Estimated by a model fitted to DFT

α-quartz silicon dioxide, Sb dopant on a Si site complexed with a Na interstitial defect | estimated HSE06 | Eb ((Sb_{Si}-Na_{i})′′ from Sb_{Si}′ + Na_{i}′, isolated defects minus complex): 1.06 eV